Estimated by a model fitted to DFT

crystal & space group & system & functional & result \\
\hline
C & Fd-3m & Cr_C-V_C pair & ML-estimated HSE06 & association energy for Cr_C(0) + v_C(-1) → Cr_C–v_C(-1) 9 eV \\
InGaZnO4 & P2/m & B substituting for Ga as a nearest neighbour of Sc on the In sublattice, an ordered alloy & surrogate HSE06 & binding energy (positive if they attract) (B_Ga(+1) + Sc_In(0) → B_Ga–Sc_In(+1)) 0.1 eV \\
SiGe, ordered as zinc blende (the real alloy is random) & - & substitutional Se on the Si site as a nearest neighbour of the P-on-Si substitution & ML-predicted HSE06 & binding energy (positive if they attract) (Fermi level at the conduction band's bottom) 0.27 eV \\
alpha-SnO & P4/nmm & nearest-neighbour pair of the Mn_i defect and an extra Fe atom between lattice sites & ML-estimated HSE06 & complex binding energy for total charge +3 0.1 eV \\
β-Si3N4 & - & Li replacing a Si atom next to substitutional Si on the N sublattice & ML-predicted HSE06 & binding energy evaluated at mid-gap 4.09 eV \\
3C-SiC & F-43m & substitutional B on the Si site immediately neighbouring substitutional Cl on the C site & ML-HSE06 & neutral-state association energy 4.03 eV \\
hexagonal La2O3 & - & C_La substitution beside C at a La site & surrogate HSE06 & energy lowering upon pairing, C_La(-3) + C_La(+1) → C_La–C_La(-2) 2.67 eV \\
zinc-blende GaAs & - & nearest-neighbour pair of the Ni_i defect and Cl occupying one As site & ML-HSE06 & energy released by the reaction Cl_As(+2) + Ni_i(0) → Cl_As–Ni_i(+2) 0.21 eV \\
wurtzite GaN & - & Li occupying one Ga site in the first coordination shell of Sr occupying one Ga site & ML-HSE06 & energy gain upon Li_Ga(0) + Sr_Ga(0) → Li_Ga–Sr_Ga(0) 1.83 eV \\
α-Al2O3 & R-3c & Sn on Al's site next to interstitial Mn & estimated HSE06 & binding energy (positive if they attract) (Sn_Al(0) + Mn_i(0) → Sn_Al–Mn_i(0)) 1.34 eV \\
cubic BAs & - & single Lu atom replacing B paired with Ca substituting for B at nearest-neighbour distance & estimated HSE06 & binding energy associated with Ca_B(+1) + Lu_B(0) → Ca_B–Lu_B(+1) 0.52 eV \\
monoclinic HfO2 & - & V_O vacancy next to a sodium atom at an interstitial site & estimated HSE06 & energy lowering upon pairing, v_O(-1) + Na_i(0) → v_O–Na_i(-1) 1.49 eV \\